Estimated by a model fitted to DFT

Formula & Theory & Remark & Work per unit area to separate the interface into two free surfaces [J/m²] \\
\hline
cubic ThO$_{2}$(110) with a hexagonal Zr$_{5}$Si$_{3}$(10$\bar{1}$0) overlayer & estimated r2SCAN+rVV10 & this method failed a lab check: work of separation & 1.89 \\